Calculated results with some random noise added

Task: estimate the approximate DFT-r2SCAN result for interstitial germanium (Ge_i) diffusion in 3C-SiC in F-43m, No. 216 (charge state +4).
Answer: migration barrier (in all three dimensions) 4.23 eV

Task: estimate the approximate DFT-HSE06 result for interstitial platinum (Pt_i) diffusion in Ge (charge state 0).
Answer: migration barrier (in all three dimensions) 0.14 eV

Task: estimate the approximate DFT-r2SCAN result for interstitial lanthanum (La_i) diffusion in bulk 2H-WSe2 in P63/mmc, No. 194 (charge state +3) (remark: r2SCAN's barrier changed by -0.38 eV from the smaller supercell to the larger, so it may not be converged in the cell's size).
Answer: migration barrier (within the (0 0 1) plane) 1.42 eV

Q: What does approximate DFT-r2SCAN give for diffusion of carbon-site nitrogen via carbon vacancies in rocksalt TiC in Fm-3m, No. 225?
A: The migration barrier (in all three dimensions) is 3.67 eV.

Task: estimate the approximate DFT-r2SCAN result for interstitial vanadium diffusion in ZnO (charge state +2, unpaired electrons: 3) (remark: In r2SCAN a form with the displaced host atom further from the guest, or the host further rearranged, lies up to 0.2 eV below the lowest compact form; At the lowest form or the saddle a carrier is only weakly bound, and spreads over much of the supercell).
Answer: migration barrier (within the (0 0 1) plane) 0.82 eV

Q: What does approximate DFT-r2SCAN give for interstitial hafnium (Hf_i) diffusion in zincblende BAs in F-43m, No. 216 (charge state 0)?
A: The migration barrier (in all three dimensions) is 2.3 eV.

Task: estimate the approximate DFT-r2SCAN result for W migration by the vacancy mechanism in Nb in Im-3m (bcc, on Nb's site, paired with a vacancy of Nb).
Answer: migration barrier (in all three dimensions) 1.53 eV

Q: What does approximate DFT-r2SCAN give for Mg migration by the interstitial mechanism in InGaAs2 in P-4m2 (ordered zinc-blende, charge +2)?
A: The migration barrier (within the (0 0 1) plane) is 0.63 eV.